# Properties predicted by machine learning for known or invented materials

[ML-DFT (r2SCAN)] barium tungstate(210) slab in P2/c, from the bulk band edges: valence band maximum below the vacuum level = 7.2 eV
[ML-hybrid DFT (HSE06)] Cs3GaAs2(11-1) slab in P2_1/c, from the bulk band edges: valence band maximum below the vacuum level = 2.4 eV